Surrogate-model predictions

[ML-predicted HSE06] silicon, single Na interstitial directly beside the Ti-on-Si substitution: charge-neutral pair binding energy = 0.18 eV
[ML-estimated HSE06] polar orthorhombic HfO2, K_Hf-Sr_Hf complex: binding energy (positive if they attract) (K_Hf(-3) + Sr_Hf(-2) → K_Hf–Sr_Hf(-5)) = -0.67 eV
[ML-r2SCAN] SiC [F-43m], F migration by the vacancy mechanism, 3C, on Si's site, paired with a vacancy of Si, charge 0: hopping barrier for long-range diffusion = 5.87 eV
[surrogate r2SCAN] TiO2, vacancy-assisted Ta on Ti sites (with V_Ti), q = -3, rutile: migration barrier = 2.41 eV
[ML-estimated r2SCAN] fluorite CaF2, Sr_Ca-V_Ca pair, q = -2: migration enthalpy = 2.59 eV
[ML-r2SCAN] GaSb, Si in interstitial configuration carrying total charge +2, zinc-blende: diffusion barrier = 0.92 eV
[ML-predicted HSE06] diamond-cubic Ge [Fd-3m], extra Cu atom between lattice sites with the Te_Ge substitutional defect as its nearest neighbour: binding energy for Te_Ge(+2) + Cu_i(+1) + 2 e⁻ → Te_Ge–Cu_i(+1) = 0.01 eV
[ML-HSE06] wurtzite GaN [P63mc], Fe on Ga's site next to Y on Ga's site: binding energy in the neutral charge state = 0.07 eV
[ML-predicted r2SCAN] orthorhombic Si2N2O, Te_int^+2: migration barrier = 1.06 eV
[ML-estimated HSE06] rock-salt MgO, nearest-neighbor pair of an extra, interstitial Cu atom and Fe replacing a Mg atom (remark: shallow levels aren't counted): 0/-1 level relative to the VBM = 5.83 eV
[ML-estimated HSE06] bixbyite In2O3, Be_In-K_i pair: pair binding energy for a Fermi level at mid-gap = 0.97 eV
[ML-predicted r2SCAN] AlN [P63mc], interstitial C atom carrying total charge +4, wurtzite: rate-limiting migration barrier = 1.92 eV
[estimated HSE06] monoclinic ZrO2, tantalum on the zirconium site next to a chromium atom at an interstitial site (remark: shallow levels aren't counted): transition level above valence band (+4/+3) = 1.69 eV
[ML-estimated HSE06] diamond, interstitial O beside As in place of one C atom: binding energy for As_C(+1) + O_i(0) → As_C–O_i(+1) = -0.16 eV
[ML-predicted r2SCAN] HfSiO4, Nb(i) carrying total charge +4, zircon-type: rate-limiting migration barrier = 0.91 eV
[surrogate HSE06] alpha-Al2O3 [R-3c], Ge on Al's site next to Sn on Al's site (remark: shallow levels aren't counted): -2/-4 charge-state transition energy above the VBM = 7.93 eV